At the ML-DFT-r2SCAN level, Ba2MgAu2 (C2/m, No. 12) shows a density of 7.2 g/cc.
At the ML-r2SCAN+rVV10 and r2SCAN level, ZnIn2Te2S2 (P1, No. 1) shows an average energy of the polar longitudinal-optic modes of 28 meV.
At the ML-r2SCAN with spin–orbit coupling level, NbSbO5 (P4/nmm, No. 129) shows a spin-splitting strength α in the conduction band of 0.000 eV Å.
At the ML-DFT-r2SCAN level, Cu3VSe3S (R3m) (at 300 K) shows a frequency below which phonons contribute 50% of κL of 37 cm-1.
At the ML-DFT-r2SCAN level, SmZnPS (R-3m, No. 166) shows a polaron effective mass m*p (electron) of 0.5 m_0.
At the ML-r2SCAN and HSE06 level, EuSnCl7 (P2, No. 3) shows a longitudinal e_max of 0.1 C/m2.
At the ML-r2SCAN+rVV10 with HSE06 band edges level, Pmmn Cu3Sn(100) on top of C2/m Al2O3(100) (remark: this method failed a lab check) shows a hole barrier height of 3.8 eV.
At the ML-r2SCAN+rVV10 level, V3O2S3 (I4/mmm) shows a reflectivity at 633 nm of 33 %.
According to ML-DFT-r2SCAN, AgPd2TaS4 (P-42m) has a vibrational free energy at 50 K of 34 meV per atom.
According to ML-r2SCAN+rVV10 and r2SCAN, CdGaAsS (R3m, No. 160) has a binding energy E_pol of a hole polaron of 14 meV.
According to ML-DFT-r2SCAN, Y11Zr6Ni4Sn2 (Pmm2) has a reflectivity at 633 nm of 53 %.
According to ML-r2SCAN+rVV10 shifted to the HSE06 gap, P17H19N (P-1, No. 2) has a predicted optical absorption onset relative to Eg of 0.12 eV.